Surrogate-model predictions

Q: What does surrogate r2SCAN+rVV10 give for P-3m1 BaMg2P2(0001) on Pnma MoO3(100)?
A: The interface separation energy is 1 J/m^2.